# Predictions of a model fitted to DFT for real and hypothetical materials (not simulated directly)

crystal	symmetry	system	method	result
La2SiC2	I4/mmm	(103) surface	ML-DFT-PBEsol	surface energy 0.95 J/m2
V7C2	P-6m2	-	ML-DFT-r2SCAN	E_form -0.31 eV atom⁻¹